NdPrLi2Te4O16 [P-1] was studied in ML-GW (G0W0@r2SCAN) (remark: 4f levels left out), where its estimated bandgap equals 4.93 eV.
Within an ML model of an optimally tuned hybrid with spin-orbit coupling, Al7Cd2InAs8S2 [C2/c] is found to have an estimated bandgap of 2.26 eV.